| Crystal | Space group | Method | B/G ratio |
|---|---|---|---|
| BaCo(WO₄)(OH) | P2₁2₁2₁ | ML-r2SCAN+U | 2.16 |
| SnMnTi2O6 | R3 | ML-r2SCAN+U | 2.79 |
| SnBr₂ | P4/n | ML-r2SCAN+rVV10 | 1.72 |
| Si₃S₄ | Cmmm | ML-r2SCAN+rVV10 | 1.72 |
| Mo₅As₃ | Pnma | ML-DFT-r2SCAN | 2.21 |
| LaMgPdSi₂ | I4̄m2 | ML-DFT-r2SCAN | 1.54 |
| Ca8La5Mg6In10 | P4/nmm | ML-DFT-r2SCAN | 1.49 |
| SrCu₁₄Ge₄Sb₂ | Fddd | ML-DFT-r2SCAN | 2.41 |